Surrogate-model predictions

Crystal  Space group  Case  Functional  Remark  Result
zinc-blende SiGe  F-43m  complex of S replacing a Si atom and Sb substituting for Si, an ordered alloy  ML-HSE06  -  binding energy (positive if they attract) (S_Si(0) + Sb_Si(+1) + e⁻ → S_Si–Sb_Si(0)) 0.31 eV
bulk hexagonal BN  -  B_N-Sr_B complex  surrogate HSE06  -  complex binding energy for total charge 0 2.63 eV
4H-SiC  -  1NN complex of the Cl_i defect with a vacancy left by a missing C atom  surrogate HSE06  shallow levels aren't counted  transition level above valence band (+3/+2) 0.55 eV
alpha-Al2O3  -  1NN complex of the Cl_O substitutional defect with the W-on-Al substitution  estimated HSE06  -  binding energy in the neutral charge state 2.72 eV
α-quartz SiO2  -  P_Si-H_i pair  ML-HSE06  shallow levels aren't counted  transition level above valence band (0/-2) 7.21 eV
molybdenite (MoS2)  P63/mmc  complex of Ga at a Mo site and Si in place of one Mo atom  surrogate HSE06  shallow levels aren't counted  0/-1 level relative to the VBM 0.18 eV
wurtzite AlN  -  Mn_Al-O_N complex  surrogate HSE06  shallow levels aren't counted  thermodynamic charge transition level (0/-1) from the valence band 5.43 eV
monoclinic HfO2  P21/c  nearest-neighbor pair of a Mn interstitial and Al in place of one Hf atom  ML-HSE06  shallow levels aren't counted  transition level above valence band (-1/-2) 4.81 eV
rutile SnO2  -  Ba at a Sn site paired with interstitial Be  ML-HSE06  shallow levels aren't counted  ε(+2/+1) above the valence band maximum 0.19 eV
HfZrO4  Pc  complex of a Sr atom occupying a Hf site and an O interstitial, an ordered alloy  ML-estimated HSE06  shallow levels aren't counted  transition level below conduction band (-2/-4) 3.05 eV
bixbyite In2O3  -  nearest-neighbour pair of an extra Cl atom between lattice sites and one Ca atom in place of a host In atom  estimated HSE06  -  complex binding energy for total charge 0 0.81 eV
wurtzite GaN  -  Na atom occupying a Ga site paired with a Na atom at an interstitial site  ML-HSE06  -  equilibrium binding energy at mid-gap 1.42 eV